Estimates, from a fitted model

For each compound: ML-estimated high-frequency dielectric constant; ML-estimated fundamental gap [electronvolts]
Eu₂S₃: 7.9 1.7
KAs₃: 7.4 1.5
Al2Te1.8S1.2: 5.7 2.7
ClF (chlorine monofluoride): 2.9 3.7
Gd₂Zr₄O₁₁: 4.5 4.9
F₅Li₂Sb [P2₁/c, No. 14]: 2.3 5.4
DyTiO₃: 4.4 1.2
Mg₂SiGeP₄: 7.9 2.1
GaN₀.₉P₀.₁: 5.6 2.9
Al0.74In0.26N: 4.6 3.9
B₀.₄Ga₀.₆N: 4.7 4.4
SeF₆ (selenium(VI) fluoride) [C2/m, No. 12]: 1.9 6.8
RbFe(SeO₄)₂: 3.3 2.4
Cs₃GdBr₆: 2.8 4.8
AlGa₂N₃: 4.7 4.1
Pb1.83Mg0.32Nb1.68O6.39 [Fd-3m]: 5.6 3.5